monoclinic intermetallic Na3CoSn3 (C2/m, #12) by ML-DFT (r2SCAN) → D_calc 4.57 g/cm³